# Output of a DFT surrogate for known or invented materials (not calculations)

Formula, Symmetry, Functional, Result
AsHgSb, I212121, ML-r²SCAN, absorptance averaged over the solar spectrum in the opaque limit 47.3 %
Al3Ca6Ga4MnSr2, Pmmn, ML-r2SCAN+rVV10, reflectance dip wavelength 463 nm
Ag3RhF8, C222, ML-r²SCAN, density of states at the Fermi energy 0.375 per eV per atom
La4Pt3, R-3m, ML-r²SCAN, A^U 0.73